Surrogate-model predictions

estimated r2SCAN+rVV10 run on fluorite-type HgF2(111) with a fluorite-type NiSi2(111) overlayer (remark: this method failed a lab check: work of separation) finished: W_sep = 2.13 J/m^2
estimated r2SCAN+rVV10 run on cubic SrPd2(111) with a hexagonal C(0001) overlayer finished: W_sep = 0.78 J/m^2
estimated r2SCAN+rVV10 run on Pm-3m PrCd(111) on P63mc GaN(10-10) (remark: this method failed a lab check: work of separation) finished: W_sep = 2.32 J/m^2
estimated r2SCAN+rVV10 run on monoclinic BaBiO3(111) with a cubic BP(110) overlayer finished: W_sep = 2 J/m^2
estimated r2SCAN+rVV10 run on Pnma Ni2Si(100) on P-3m1 SiTe2(10-10) finished: W_sep = 2.68 J/m^2
estimated r2SCAN+rVV10 run on P213 RhSi(110) on P63/mmc Ti3SiC2(0001) finished: W_sep = 4.22 J/m^2
estimated r2SCAN+rVV10 run on Cmcm Fe3Al2Si4(010) on R-3c IrF3(10-14) (remark: this method failed a lab check: work of separation) finished: W_sep = 4.3 J/m^2
estimated r2SCAN+rVV10 run on rhombohedral CaMgC2O6(10-14) with a tetragonal MnIr(101) overlayer (remark: this method failed a lab check: work of separation) finished: W_sep = 0.74 J/m^2
estimated r2SCAN+rVV10 run on rhombohedral AlF3(11-20) with a spinel ZnRh2O4(110) overlayer finished: W_sep = 0.79 J/m^2
estimated r2SCAN+rVV10 run on cubic Mo3Ge(110) with a hexagonal NbN(10-10) overlayer finished: W_sep = 3.53 J/m^2
estimated r2SCAN+rVV10 run on Cu3Au(111) on Na2O(111) (antifluorite structure) (remark: this method failed a lab check: a work of adhesion's change between two substrates) finished: W_sep = 0.61 J/m^2
estimated r2SCAN+rVV10 run on P21/c Pb2O3(10-1) on Fm-3m NiO(100) finished: W_sep = 1.12 J/m^2
estimated r2SCAN+rVV10 run on trigonal NiTe2(0001) with a hexagonal Pd2Si(0001) overlayer finished: W_sep = 1.5 J/m^2
estimated r2SCAN+rVV10 run on B2 TiTc(111) with a tetragonal MoSi2(001) overlayer finished: W_sep = 5.31 J/m^2
estimated r2SCAN+rVV10 run on pyrochlore Gd2Sn2O7(110) with a hexagonal CaAgAs(10-10) overlayer finished: W_sep = 1.15 J/m^2
estimated r2SCAN+rVV10 run on tetragonal BaMoO4(101) with an orthorhombic RuB2(001) overlayer (remark: this method failed a lab check: work of separation) finished: W_sep = 1.25 J/m^2
estimated r2SCAN+rVV10 run on L12 ThRh3(100) with a fcc Ag(100) overlayer finished: W_sep = 3.62 J/m^2
estimated r2SCAN+rVV10 run on orthorhombic AlInN2(010) [wurtzite (10-10)] with a cubic TmMg(100) overlayer (remark: this method failed a lab check: work of separation) finished: W_sep = 3.19 J/m^2
estimated r2SCAN+rVV10 run on hexagonal ZrB2(10-11) with a bcc Na(100) overlayer finished: W_sep = 1.23 J/m^2
estimated r2SCAN+rVV10 run on R3m BaTiO3(11-20) on I4/mmm CaO2(001) finished: W_sep = 0.93 J/m^2
estimated r2SCAN+rVV10 run on Li(110) on ZrO2-ended BaZrO3(001) (cubic perovskite structure) (remark: this method failed a lab check: a work of adhesion's change between two substrates) finished: W_sep = 1.06 J/m^2
estimated r2SCAN+rVV10 run on orthorhombic PtSi(011) with a hexagonal MgB2(0001) overlayer finished: W_sep = 2.82 J/m^2
estimated r2SCAN+rVV10 run on cubic ZrRh3(110) with a cubic TiC(100) overlayer finished: W_sep = 3.49 J/m^2
estimated r2SCAN+rVV10 run on Pm-3n Nb3Pt(110) on P-3m1 HfTe2(0001) finished: W_sep = 1.67 J/m^2